Surrogate-model predictions

Task: estimate the ML-predicted r2SCAN+rVV10 result for LaCuO3(01-12) grown on CaTiO3(100) (remark: this method failed a lab check: work of separation).
Answer: work of separation 1.28 J/m²

Q: What does ML-predicted r2SCAN+rVV10 give for R-3m Y2C(0001) on R-3c GaF3(11-20) (remark: this method failed a lab check: work of separation)?
A: The work of separation is 3.7 J/m².

Task: estimate the ML-predicted r2SCAN+rVV10 result for ScF3(110) grown on Sb2Se3(101).
Answer: work of separation 0.38 J/m²

Q: What does ML-predicted r2SCAN+rVV10 give for Ag(001) on B-ended VB2(0001) (aluminium diboride structure) (remark: this method has passed no lab check, and failed one on pairs that react)?
A: The work of separation is 2.41 J/m².

Q: What does ML-predicted r2SCAN+rVV10 give for ZrC(100) grown on HoTe(100)?
A: The work of separation is 1.23 J/m².

Task: estimate the ML-predicted r2SCAN+rVV10 result for Ta5N6(0001) grown on TmAu(110).
Answer: work of separation 2.51 J/m²

Q: What does ML-predicted r2SCAN+rVV10 give for Ti3SiC2(0001) grown on Ti6O(0001)?
A: The work of separation is 5.64 J/m².

Q: What does ML-predicted r2SCAN+rVV10 give for I4/m CsAgO(100) on Pmn21 Cu2HgSiS4(110)?
A: The work of separation is 0.56 J/m².